Estimates for ideal, clean interfaces

[ML-estimated r2SCAN+rVV10] tetragonal TiGa3(001)/orthorhombic TcP3(100) (remark: this method failed a lab check: work of separation): work of separation = 2.54 J/m²
[ML-estimated r2SCAN+rVV10] tetragonal BaNb7O9(001)/orthorhombic SrN6(011) (remark: this method failed a lab check: work of separation): work of separation = 0.82 J/m²
[ML-estimated r2SCAN+rVV10] cubic TmMg(100)/monoclinic YTaO4(001) (remark: this method failed a lab check: work of separation): work of separation = 2.24 J/m²
[ML-estimated r2SCAN+rVV10] cubic ThRh3(100)/tetragonal WSi2(001): work of separation = 5.56 J/m²